Surrogate-model predictions

## HfTe2 (0001) (P-3m1) with a BaMoO3 (111) (Pm-3m) overlayer
ML-estimated r2SCAN+rVV10 results
ideal work of separation (W_sep): 1.01 J/m^2

## I4/mmm Mn2Au(001) on Pnma YCrO3(100)
ML-estimated r2SCAN+rVV10 results
remark: this method failed a lab check: work of separation
ideal work of separation (W_sep): 2.07 J/m^2

## MgPd (100) (Pm-3m) with a Ta2B (001) (I4/mcm) overlayer
ML-estimated r2SCAN+rVV10 results
ideal work of separation (W_sep): 3.94 J/m^2

## TiAl (110) (P4/mmm) with a Cu (111) (Fm-3m) overlayer
ML-estimated r2SCAN+rVV10 results
ideal work of separation (W_sep): 3.27 J/m^2

## Th3N4 (0001) (R-3m) with a PtSi (011) (Pnma) overlayer
ML-estimated r2SCAN+rVV10 results
remark: this method failed a lab check: work of separation
ideal work of separation (W_sep): 2.21 J/m^2

## CuGaSe2 (101) (I-42d) with a MnO2 (110) (P42/mnm) overlayer
ML-estimated r2SCAN+rVV10 results
ideal work of separation (W_sep): 1.15 J/m^2

## AuSn4 (010) (Ccce) with a Ni3P (110) (I-4) overlayer
ML-estimated r2SCAN+rVV10 results
ideal work of separation (W_sep): 1.65 J/m^2

## Fm-3m Th(110) on Fm-3m TiN(100)
ML-estimated r2SCAN+rVV10 results
ideal work of separation (W_sep): 1.69 J/m^2

## P63/mmc NbSe2(0001) on P63/mmc Mg(10-11)
ML-estimated r2SCAN+rVV10 results
ideal work of separation (W_sep): 1.48 J/m^2

## BaZrO3 (100) (Pm-3m) with a SnF3 (100) (Fm-3m) overlayer
ML-estimated r2SCAN+rVV10 results
ideal work of separation (W_sep): 1.28 J/m^2

## Zn2PN3 (100) (Cmc21) with an InPO4 (010) (Cmcm) overlayer
ML-estimated r2SCAN+rVV10 results
ideal work of separation (W_sep): 0.72 J/m^2

## ZrS (001) (P4/nmm) with a Cr5B3 (101) (I4/mcm) overlayer
ML-estimated r2SCAN+rVV10 results
ideal work of separation (W_sep): 2.26 J/m^2

## AlN (10-10) (P63mc) with a Ta3B2 (100) (P4/mbm) overlayer
ML-estimated r2SCAN+rVV10 results
remark: this method failed a lab check: work of separation
ideal work of separation (W_sep): 2.51 J/m^2

## TaN (10-11) (P-6m2) with a Ru2B3 (10-12) (P63/mmc) overlayer
ML-estimated r2SCAN+rVV10 results
ideal work of separation (W_sep): 4.48 J/m^2

## SnTe (110) (Fm-3m) with a Bi (01-12) (R-3m) overlayer
ML-estimated r2SCAN+rVV10 results
remark: this method failed a lab check: work of separation
ideal work of separation (W_sep): 0.44 J/m^2

## Na3P (0001) (P63/mmc) with a LaGa2 (0001) (P6/mmm) overlayer
ML-estimated r2SCAN+rVV10 results
remark: this method failed a lab check: work of separation
ideal work of separation (W_sep): 0.92 J/m^2

## Li2Se (110) (Fm-3m) with a MgAl2O4 (110) (Fd-3m) overlayer
ML-estimated r2SCAN+rVV10 results
ideal work of separation (W_sep): 1.24 J/m^2

## RbAlF4 (001) (P4/mbm) with a ScS (100) (Fm-3m) overlayer
ML-estimated r2SCAN+rVV10 results
remark: this method failed a lab check: work of separation
ideal work of separation (W_sep): 0.11 J/m^2

## P63/mmc Cd(10-11) on P42/mnm GeO2(100)
ML-estimated r2SCAN+rVV10 results
remark: this method failed a lab check: work of separation
ideal work of separation (W_sep): 0.7 J/m^2

## InGaO3 (11-20) (P63/mmc) with a Fe (110) (Im-3m) overlayer
ML-estimated r2SCAN+rVV10 results
remark: this method failed a lab check: work of separation
ideal work of separation (W_sep): 2.1 J/m^2

## Pm-3m VRh3(110) on P2/c ScTaO4(110)
ML-estimated r2SCAN+rVV10 results
remark: this method failed a lab check: work of separation
ideal work of separation (W_sep): 1.92 J/m^2

## BiOF (001) (P4/nmm) with a GeAsSe (001) (Pnna) overlayer
ML-estimated r2SCAN+rVV10 results
ideal work of separation (W_sep): 0.31 J/m^2

## Ag3PSe4 (010) (Pmn21) with a HfTe2 (0001) (P-3m1) overlayer
ML-estimated r2SCAN+rVV10 results
remark: this method failed a lab check: work of separation
ideal work of separation (W_sep): 0.29 J/m^2

## I4/mcm Ta5Si3(110) on Cmcm Al2TiO5(010)
ML-estimated r2SCAN+rVV10 results
remark: this method failed a lab check: work of separation
ideal work of separation (W_sep): 1.79 J/m^2